Q: What does ML-r²SCAN+rVV10 give for triclinic Ni2O(SO4)2·9H2O (#1)?
A: The E_f is -1.18 eV per atom.

Q: What does ML-r²SCAN+rVV10 give for Si2PH33C21S3O12 (P-1)?
A: The E_f is -0.49 eV per atom.

Task: estimate the ML-r²SCAN+rVV10 result for Au(111) on MgGa2O4(001) (spinel structure) (remark: this method failed a lab check).
Answer: reversible work per unit area to separate the interface into two free surfaces 0.73 J/m^2

Task: estimate the ML-r2SCAN result for LaMnRhSi2 (I-4m2).
Answer: modulus of rigidity (G) 75 GPa

Q: What does ML-HSE06 give for triclinic Al2In2CoGeO9 (#1)?
A: The estimated bandgap is 2.93 eV.

Q: What does ML-r2SCAN give for monoclinic K2MoO2H4 (#14)?
A: The mh is 10.8 m0.

Q: What does ML-HSE06 give for tetragonal Nb2PtSi2 (#127)?
A: The estimated bandgap is 0.00 eV.

Q: What does ML-r²SCAN+rVV10 give for the (110) triclinic Li3AgTeSe5 surface (#1) (from the bulk band edges)?
A: The valence band maximum below the vacuum level is 5.45 eV.

Task: estimate the ML-r²SCAN with HSE06 band edges result for Ti3AlC2 on AlGaN2(000-1) (remark: this method failed a lab check).
Answer: electron injection barrier 1.17 eV

Task: estimate the ML-r²SCAN+rVV10 with HSE06 band edges result for a copper-on-magnesium antisite in tetragonal Cu2MgGeTe4 (#82) (remark: further charges may be stable).
Answer: ε(0/-) − Ev 0.03 eV

Q: What does ML-r2SCAN give for the (104) tetragonal LaTiVO6 surface (#99)?
A: The γ_surf is 0.71 J/m^2.

Q: What does ML-r²SCAN with HSE06 band edges give for a silver-on-nickel antisite in hexagonal AgNiSbS3 (#194) (remark: further charges may be stable)?
A: The ε(0/-) − Ev is 0.69 eV.

Q: What does ML-HSE06 + SOC give for the In0.375Ga0.625As0.75P0.25/GaAs0.8125P0.1875 interface, strained to In0.5625Al0.4375As (001) (remark: this method failed a lab check)?
A: The conduction band offset (GaAs0.8125P0.1875 relative to In0.375Ga0.625As0.75P0.25) is 0.18 eV.

Task: estimate the ML-r2SCAN result for a-SnO2-ZrO2-TiO2-SiO2 (molar ratio 74:11:10:5) (remark: a learned potential made the glass).
Answer: static relative permittivity 15.5

Task: estimate the ML-HSE06 + SOC result for Cd0.8125Mg0.1875Se/Zn0.875Mg0.125S0.1875Se0.8125 on Zn0.625Cd0.375Se(001) (remark: this method failed a lab check).
Answer: valence band offset (Cd0.8125Mg0.1875Se relative to Zn0.875Mg0.125S0.1875Se0.8125) 0.05 eV

Task: estimate the ML-PBEsol + SOC result for rhombohedral Ti3SnTe6 (#148).
Answer: intrinsic resistivity at 300 K 127 micro-ohm cm

Task: estimate the ML-r2SCAN result for amorphous Y72Hf22Si6 oxide (remark: a learned potential made the glass).
Answer: static relative permittivity 18.1

Q: What does an ML model of a dielectric-dependent hybrid + SOC give for the PbSn0.5Ti0.5O3/BaHf0.75Sn0.25O3 interface, strained to LaScO3 (001) (remark: this method failed a lab check)?
A: The valence band offset (PbSn0.5Ti0.5O3 relative to BaHf0.75Sn0.25O3) is 1.19 eV.

Task: estimate the ML-r²SCAN+rVV10 result for triclinic Ti2AuF11 (#2).
Answer: mh 14.8 m0

Task: estimate the ML-r2SCAN result for a-Si0.65Al0.23Ti0.12O1.37N0.34 (remark: a learned potential made the glass).
Answer: E_form -2.54 eV per atom

Task: estimate the ML-r²SCAN, quasi-harmonic to first order result for tetragonal Pt4RhIr (#123).
Answer: r²SCAN orientation-averaged coefficient of linear thermal expansion at 300 K 8.5 ×10⁻⁶ K⁻¹

Q: What does ML-r2SCAN give for rhombohedral K3Y3Hf2Ag4S12 (#160) (temperature: 300)?
A: The directionally averaged lattice thermal conductivity κl at 300 K for a monoisotopic composition (Peierls–Boltzmann equation, r2SCAN) is 0.89 W/m-K.

Q: What does ML-r2SCAN give for the (101) orthorhombic MgMoSe3 surface (#63) (from the bulk band edges)?
A: The valence band maximum below the vacuum level is 5.17 eV.

Q: What does ML-r²SCAN+rVV10 give for orthorhombic CsScGeS4 (#23)?
A: The estimated bandgap is 2.74 eV.